Neural-network predictions for materials that may not exist:

ML-r2SCAN+rVV10 gives Ba and Si on each other's sites in BaSi3 (space group C2/m) (charge: 0) an antisite pair formation energy (nearby sites) of 3.99 eV.